Surrogate-model predictions

We ran ML-predicted HSE06 hybrid DFT on N replacing O next to interstitial F in MgO and found that its pairing energy (> 0 is attractive) for neutral pair from neutral constituents is 1.64 eV.
We ran ML-HSE06 hybrid DFT on Ti replacing Si next to interstitial Mn in zircon-type HfSiO<sub>4</sub> and found that its pairing energy (> 0 is attractive) for (Ti<sub>Si</sub>-Mn<sub>i</sub>)[3+] formed from Ti<sub>Si</sub>[0] + Mn<sub>i</sub>[3+] is 0.45 eV.
We ran estimated HSE06 hybrid DFT on P on N's site next to Zn on Al's site in wurtzite AlN (space group P63mc) (remark: shallow levels aren't counted) and found that its (2+/+) double donor level above the valence band is 0.88 eV.
We ran ML-predicted HSE06 hybrid DFT on S on Si's site next to interstitial K in zinc-blende SiGe (space group F-43m) (an ordered alloy) (remark: shallow levels aren't counted) and found that its (+/0) donor level above the valence band is 1.01 eV.
We ran ML-predicted HSE06 hybrid DFT on interstitial Cl next to interstitial H in h-BN (space group P6<sub>3</sub>/mmc, no. 194) and found that its pairing energy (> 0 is attractive) for (Cl<sub>i</sub>-H<sub>i</sub>)[2+] formed from Cl<sub>i</sub>[+] + H<sub>i</sub>[+] is -0.58 eV.
We ran ML-predicted HSE06 hybrid DFT on Sc replacing Al next to interstitial O in alpha-Al<sub>2</sub>O<sub>3</sub> (space group R-3c, no. 167) (remark: shallow levels aren't counted) and found that its (2+/+) double donor level above the valence band is 0.21 eV.
When As on C's site next to Si on C's site in 4H-SiC (space group P63mc) is calculated with ML-estimated HSE06 hybrid DFT (remark: shallow levels aren't counted), the (2+/+) double donor level above the valence band is 0.18 eV.
When Sn replacing La next to a vacant O site in rhombohedral LaAlO<sub>3</sub> is calculated with ML-HSE06 hybrid DFT, the pairing energy (> 0 is attractive) for E<sub>F</sub> at midgap is 0.22 eV.
We ran ML-predicted HSE06 hybrid DFT on Sn on Ge's site next to Te on O's site in α-quartz GeO2 (space group P3121) and found that its pairing energy (> 0 is attractive) for Fermi level at the host's own trapped hole's level is 0.99 eV.
When Hf on Ga's site next to W on In's site in CuAu-I ordered InGaAs2 (space group P-4m2) (an ordered alloy) is calculated with ML-estimated HSE06 hybrid DFT, the pairing energy (> 0 is attractive) for E<sub>F</sub> at midgap is -0.1 eV.
When Zr on Si's site next to interstitial C in α-quartz SiO2 (space group P3221) is calculated with ML-predicted HSE06 hybrid DFT, the pairing energy (> 0 is attractive) for (Zr<sub>Si</sub>-C<sub>i</sub>)[-] formed from Zr<sub>Si</sub>[0] + C<sub>i</sub>[-] is 1.1 eV.
When Lu replacing Zr next to a vacant Hf site in ordered Hf<sub>0.5</sub>Zr<sub>0.5</sub>O<sub>2</sub> (space group Pc, no. 7) (ordered alloy structure) is calculated with surrogate HSE06 hybrid DFT, the pairing energy (> 0 is attractive) for neutral pair from neutral constituents is 0.89 eV.
When B replacing Be next to Se replacing O in alpha-BeO is calculated with surrogate HSE06 hybrid DFT (remark: shallow levels aren't counted), the (-/3-) transition level above the valence band is 8.25 eV.
We ran surrogate HSE06 hybrid DFT on La replacing Sc next to interstitial Cl in bixbyite Sc<sub>2</sub>O<sub>3</sub> and found that its pairing energy (> 0 is attractive) for (La<sub>Sc</sub>-Cl<sub>i</sub>)[0] formed from La<sub>Sc</sub>[0] + Cl<sub>i</sub>[0] is 0.38 eV.
When Be replacing Hf next to Sr replacing Hf in monoclinic HfO<sub>2</sub> (space group P2<sub>1</sub>/c, no. 14) is calculated with ML-estimated HSE06 hybrid DFT, the pairing energy (> 0 is attractive) for (Be<sub>Hf</sub>-Sr<sub>Hf</sub>)[-] formed from Be<sub>Hf</sub>[0] + Sr<sub>Hf</sub>[-] is 2.15 eV.
We ran ML-HSE06 hybrid DFT on Be replacing Ti next to N replacing O in rutile TiO<sub>2</sub> and found that its pairing energy (> 0 is attractive) for (Be<sub>Ti</sub>-N<sub>O</sub>)[7+] formed from Be<sub>Ti</sub>[0] + N<sub>O</sub>[7+] is 1.76 eV.
When N replacing O next to interstitial F in cuprite (Cu<sub>2</sub>O) is calculated with ML-predicted HSE06 hybrid DFT (remark: shallow levels aren't counted), the (0/-) acceptor level above the valence band is 1.26 eV.
We ran ML-estimated HSE06 hybrid DFT on Lu replacing Ga next to interstitial Cl in β-Ga<sub>2</sub>O<sub>3</sub> (space group C2/m, no. 12) (remark: shallow levels aren't counted) and found that its (+/0) donor level above the valence band is 2.68 eV.
When Cd replacing Ti next to Cl replacing O in tetragonal SrTiO<sub>3</sub> is calculated with ML-estimated HSE06 hybrid DFT, the pairing energy (> 0 is attractive) for (Cd<sub>Ti</sub>-Cl<sub>O</sub>)[2+] formed from Cd<sub>Ti</sub>[0] + Cl<sub>O</sub>[+] + h⁺ is 0.49 eV.
When interstitial F next to interstitial N in GaN is calculated with ML-predicted HSE06 hybrid DFT, the pairing energy (> 0 is attractive) for (F<sub>i</sub>-N<sub>i</sub>)[2-] formed from F<sub>i</sub>[-] + N<sub>i</sub>[-] is 0.16 eV.
We ran estimated HSE06 hybrid DFT on C replacing N next to Sr replacing Si in β-Si<sub>3</sub>N<sub>4</sub> (space group P6<sub>3</sub>/m, no. 176) and found that its pairing energy (> 0 is attractive) for (C<sub>N</sub>-Sr<sub>Si</sub>)[3+] formed from C<sub>N</sub>[+] + Sr<sub>Si</sub>[2+] is 2.13 eV.
When interstitial Li next to interstitial Ni in Si is calculated with ML-HSE06 hybrid DFT, the pairing energy (> 0 is attractive) for E<sub>F</sub> at the CBM is 0.08 eV.
We ran ML-HSE06 hybrid DFT on In replacing Ga next to interstitial Fe in GaAs and found that its pairing energy (> 0 is attractive) for (In<sub>Ga</sub>-Fe<sub>i</sub>)[+] formed from In<sub>Ga</sub>[0] + Fe<sub>i</sub>[+] is 0.02 eV.
We ran estimated HSE06 hybrid DFT on a Ga substitutional next to interstitial Na in Ge and found that its pairing energy (> 0 is attractive) for (Ga<sub>Ge</sub>-Na<sub>i</sub>)[0] formed from Ga<sub>Ge</sub>[-] + Na<sub>i</sub>[+] is 0.4 eV.
We ran ML-estimated r2SCAN meta-GGA on Al interstitial migration in ZrO<sub>2</sub> (space group P2<sub>1</sub>/c, no. 14) (monoclinic, +1 charge state) and found that its migration barrier is 2.52 eV.
We ran estimated HSE06 hybrid DFT on C replacing Zn next to F replacing O in ZnO and found that its pairing energy (> 0 is attractive) for (C<sub>Zn</sub>-F<sub>O</sub>)[3+] formed from C<sub>Zn</sub>[2+] + F<sub>O</sub>[+] is -0.21 eV.
When N replacing O next to P replacing O in bixbyite In<sub>2</sub>O<sub>3</sub> is calculated with ML-HSE06 hybrid DFT, the pairing energy (> 0 is attractive) for (N<sub>O</sub>-P<sub>O</sub>)[2+] formed from N<sub>O</sub>[-] + P<sub>O</sub>[3+] is 2.93 eV.
We ran ML-predicted HSE06 hybrid DFT on N replacing As next to interstitial O in cubic BAs (space group F-43m, no. 216) and found that its pairing energy (> 0 is attractive) for E<sub>F</sub> at the VBM is 0.97 eV.
We ran estimated HSE06 hybrid DFT on Cu on Si's site next to interstitial H in Si2N2O (space group Cmc21) and found that its pairing energy (> 0 is attractive) for E<sub>F</sub> at midgap is 3.24 eV.
When Hf interstitial migration in C (space group Fd-3m, no. 227) (diamond-cubic, +2 charge state) is calculated with ML-predicted r2SCAN meta-GGA, the migration barrier is 2.46 eV.
We ran ML-HSE06 hybrid DFT on Nb replacing In next to a vacant In site in InP and found that its pairing energy (> 0 is attractive) for (Nb<sub>In</sub>-Va<sub>In</sub>)[-] formed from Nb<sub>In</sub>[+] + Va<sub>In</sub>[2-] is 1.62 eV.
We ran estimated r2SCAN meta-GGA on K migration by the interstitial mechanism in SnO2 (space group P42/mnm) (rutile, charge +1) and found that its migration barrier is 0.29 eV.